Surrogate-model predictions

According to surrogate r2SCAN+rVV10, Pm-3m LaB6(111) on P-3m1 HfSe2(0001) (remark: this method failed a lab check: work of separation) has a work of separation of 0.45 J/m².
At the surrogate r2SCAN+rVV10 level, Pnnm PtGe2(110) on P4/nmm LaOF(100) (remark: this method failed a lab check: work of separation) shows a work of separation of 1 J/m².
At the surrogate r2SCAN+rVV10 level, Fm-3m LuS(100) on Fm-3m Mg2Sn(110) (remark: this method failed a lab check: work of separation) shows a work of separation of 0.89 J/m².
According to surrogate r2SCAN+rVV10, I4/mmm NbGa3(001) on Pnma Ca2Ge(001) (remark: this method failed a lab check: work of separation) has a work of separation of 1.49 J/m².
At the surrogate r2SCAN+rVV10 level, Cmcm SrSn(001) on P63/mmc K3As(0001) (remark: this method failed a lab check: work of separation) shows a work of separation of 0.41 J/m².
At the surrogate r2SCAN+rVV10 level, Immm Nb3B4(001) on Pmn2_1 Cu3PSe4(010) (remark: this method failed a lab check: work of separation) shows a work of separation of 2.98 J/m².
According to surrogate r2SCAN+rVV10, P4/mmm CuAu(001) on Pm-3m SrTl(100) has a work of separation of 2.51 J/m².
At the surrogate r2SCAN+rVV10 level, I-42d CuAlS2(110) on R-3m CaCN2(01-12) shows a work of separation of 1.16 J/m².
According to surrogate r2SCAN+rVV10, P6/mmm YSi2(10-10) on F-43m BeSe(100) (remark: this method failed a lab check: work of separation) has a work of separation of 0.54 J/m².
According to surrogate r2SCAN+rVV10, P63/mmc NiSb(0001) on P4/nmm LaOF(101) (remark: this method failed a lab check: work of separation) has a work of separation of 1.69 J/m².
At the surrogate r2SCAN+rVV10 level, I4_1/a BaMoO4(001) on P-4m2 Si3Ge(110) [diamond structure (100)] shows a work of separation of 1.26 J/m².
At the surrogate r2SCAN+rVV10 level, I4/mmm Ba3In2O6(001) on I-42d CuInTe2(001) shows a work of separation of 0.79 J/m².